Machine-learning estimates, not calculations

ML-predicted r2SCAN+rVV10 run on YMg(100)/Co2Si(001) finished: work of separation (WoS) = 3.8 J m-2
ML-predicted r2SCAN+rVV10 run on F-43m CdSe(110) on Pm-3m CsBr(110) finished: work of separation (WoS) = 0.4 J m-2
ML-predicted r2SCAN+rVV10 run on Mo2N(101)/NbSe2(0001) finished: work of separation (WoS) = 2.4 J m-2
ML-predicted r2SCAN+rVV10 run on P63/mmc Nb2GaC(0001) on Pnnm FeAs2(001) (remark: this method failed a lab check: work of separation) finished: work of separation (WoS) = 4.5 J m-2